Estimated by a model fitted to DFT

the LaZn5 (11-21) (P6/mmm)/ZrRu (110) (Pm-3m) interface was studied in estimated r2SCAN+rVV10, where its work of separation equals 3 J/m².
Within estimated r2SCAN+rVV10, the Ir2Si (001) (Pnma)/WC (10-10) (P-6m2) interface is found to have a work of separation of 4.2 J/m².
the AuSn4 (010) (Ccce)/Na2PtO2 (010) (Immm) interface was studied in estimated r2SCAN+rVV10 (remark: this method failed a lab check: work of separation), where its work of separation equals 0.8 J/m².
Mg-terminated MgB2 (0001) covered by Ca (111) was studied in estimated r2SCAN+rVV10 (remark: this method has passed no lab check, and failed one on pairs that react), where its work of separation equals 1.3 J/m².
P63/mmc Ti2InN(0001) on Pnma CsPbBr3(010) was studied in estimated r2SCAN+rVV10 (remark: this method failed a lab check: work of separation), where its work of separation equals 2.1 J/m².
Within estimated r2SCAN+rVV10, the TiRu (111) (Pm-3m)/LaB6 (111) (Pm-3m) interface is found to have a work of separation of 3 J/m².
the In (001) (I4/mmm)/Bi2S3 (100) (Pnma) interface was studied in estimated r2SCAN+rVV10 (remark: this method failed a lab check: work of separation), where its work of separation equals 0.5 J/m².
Within estimated r2SCAN+rVV10, Cmcm BaPd(111) on P4mm BaTiO3(100) (remark: this method failed a lab check: work of separation) is found to have a work of separation of 1.6 J/m².
MoB (112) covered by Li (110) was studied in estimated r2SCAN+rVV10 (remark: this method has passed no lab check, and failed one on pairs that react), where its work of separation equals 2.4 J/m².
the LaRu2 (111) (Fd-3m)/La (0001) (P6_3/mmc) interface was studied in estimated r2SCAN+rVV10, where its work of separation equals 2.5 J/m².
Within estimated r2SCAN+rVV10, the Co2Al9 (101) (P2_1/c)/Sn (110) (I4_1/amd) interface is found to have a work of separation of 2 J/m².
Within estimated r2SCAN+rVV10, Fm-3m HfN(100) on R-3m Bi(0001) is found to have a work of separation of 1 J/m².
Within estimated r2SCAN+rVV10, the LaSe (100) (Fm-3m)/Pt (100) (Fm-3m) interface is found to have a work of separation of 3.2 J/m².
I41/amd HfSiO4(100) on P42/mnm GeO2(100) was studied in estimated r2SCAN+rVV10, where its work of separation equals 0.3 J/m².
the Hf2S (0001) (P6_3/mmc)/AlPO4 (0001) (P3_121) interface was studied in estimated r2SCAN+rVV10 (remark: this method failed a lab check: work of separation), where its work of separation equals 2.2 J/m².
Within estimated r2SCAN+rVV10, the Sr3SnO (100) (Pm-3m)/YB4 (001) (P4/mbm) interface is found to have a work of separation of 4 J/m².
Fd-3m LaRh2(100) on Fd-3m LaRu2(100) was studied in estimated r2SCAN+rVV10, where its work of separation equals 3.7 J/m².
Within estimated r2SCAN+rVV10, the MoO2 (100) (P2_1/c)/MoS2 (0001) (R3m) interface (remark: this method failed a lab check: work of separation) is found to have a work of separation of 0.6 J/m².
Within estimated r2SCAN+rVV10, the Ti2C (110) (Fd-3m)/PdAs2 (110) (Pa-3) interface is found to have a work of separation of 4.4 J/m².
Fm-3m TaC(100) on I-4 BAsO4(100) was studied in estimated r2SCAN+rVV10 (remark: this method failed a lab check: work of separation), where its work of separation equals 0.7 J/m².
P4/nmm CuMnAs(001) on P4/mmm CoPt(100) was studied in estimated r2SCAN+rVV10, where its work of separation equals 3.7 J/m².
the AgCoO2 (10-10) (P6_3/mmc)/TiNiSn (110) (F-43m) interface was studied in estimated r2SCAN+rVV10, where its work of separation equals 2.2 J/m².
RuO2 (101) covered by Pb (001) was studied in estimated r2SCAN+rVV10 (remark: this method has passed no lab check, and failed one on pairs that react), where its work of separation equals 1.2 J/m².
Within estimated r2SCAN+rVV10, the ScGe (010) (Cmcm)/NaCl (110) (Fm-3m) interface (remark: this method failed a lab check: work of separation) is found to have a work of separation of 0.5 J/m².